{"formula": "PdSi/O-terminated diamond(110)", "xc": "ML-r2SCAN with HSE06 band edges", "remark": "this method failed a lab check", "electron barrier [eV]": 3.32}